Estimates for ideal, clean interfaces

Calculations on a FeNi3(111)/V2AlC(0001) stack with ML-r2SCAN+rVV10 yield an ideal work of separation of 5.45 J m⁻².
Calculations on a TiIr3(110)/MgAg(100) stack with ML-r2SCAN+rVV10 yield an ideal work of separation of 3.64 J m⁻².
With ML-r2SCAN+rVV10, we obtain for an AlSb(100)/PtO2(110) stack an ideal work of separation of 3.36 J m⁻².
Calculations on a PtSi(011)/InGaP2(100) [zincblende (110)] stack with ML-r2SCAN+rVV10 (remark: this method failed a lab check: work of separation) yield an ideal work of separation of 1.72 J m⁻².
Calculations on a LaSb(100)/Ti3AlC(100) stack with ML-r2SCAN+rVV10 yield an ideal work of separation of 1.59 J m⁻².
Calculations on a Pt3Te4(0001)/LaNbO4(110) stack with ML-r2SCAN+rVV10 (remark: this method failed a lab check: work of separation) yield an ideal work of separation of 0.48 J m⁻².
With ML-r2SCAN+rVV10, we obtain for a Ru(10-10)/PdGe(101) stack an ideal work of separation of 3.91 J m⁻².
Calculations on Al(001) deposited on baddeleyite-type ZrO2(111) with ML-r2SCAN+rVV10 (remark: this method failed a lab check: a work of adhesion's change between two substrates) yield an ideal work of separation of 1.07 J m⁻².
Calculations on a FeAl6(100)/hexagonal C(0001) stack with ML-r2SCAN+rVV10 yield an ideal work of separation of 0.29 J m⁻².
With ML-r2SCAN+rVV10, we obtain for a GeS(100)/cubic C(110) stack an ideal work of separation of 2.04 J m⁻².
Calculations on a Co2MnGe(110)/Co2FeAl(110) stack with ML-r2SCAN+rVV10 yield an ideal work of separation of 5.5 J m⁻².
Calculations on a Cu(100)/TiO2(100) [P42/mnm] stack with ML-r2SCAN+rVV10 (remark: this method failed a lab check: work of separation) yield an ideal work of separation of 0.95 J m⁻².
Calculations on a WSe2(0001)/GaAsO4(0001) stack with ML-r2SCAN+rVV10 yield an ideal work of separation of 0.39 J m⁻².
Calculations on a Pd3Sn(110)/TlInS2(10-12) stack with ML-r2SCAN+rVV10 (remark: this method failed a lab check: work of separation) yield an ideal work of separation of 1.75 J m⁻².
With ML-r2SCAN+rVV10, we obtain for P-6m2 MoP(10-10) on Fm-3m PtSn2(110) an ideal work of separation of 1.36 J m⁻².
With ML-r2SCAN+rVV10, we obtain for a Pt(111)/Ni2B(110) stack an ideal work of separation of 4.2 J m⁻².
With ML-r2SCAN+rVV10, we obtain for a NbP(001)/Fe2B(001) stack an ideal work of separation of 4.76 J m⁻².
With ML-r2SCAN+rVV10, we obtain for a Ni3Sn4(001)/YbIn(110) stack an ideal work of separation of 2.07 J m⁻².
Calculations on a TaB2(10-11)/Ta2C(0001) stack with ML-r2SCAN+rVV10 yield an ideal work of separation of 4.83 J m⁻².
Calculations on Pm-3m ScPt3(100) on P4132 Ta3Al2C(110) with ML-r2SCAN+rVV10 yield an ideal work of separation of 4.85 J m⁻².
Calculations on a Hf2Ge(112)/Pd(111) stack with ML-r2SCAN+rVV10 yield an ideal work of separation of 4.7 J m⁻².
With ML-r2SCAN+rVV10, we obtain for Au(001) deposited on B-terminated MgB2(0001) (remark: this method has passed no lab check, and failed one on pairs that react) an ideal work of separation of 2.88 J m⁻².
Calculations on a CrB(111)/ScNi2(110) stack with ML-r2SCAN+rVV10 yield an ideal work of separation of 4.94 J m⁻².
Calculations on a Ti6Ge5(010)/TiAl3(112) stack with ML-r2SCAN+rVV10 yield an ideal work of separation of 2.77 J m⁻².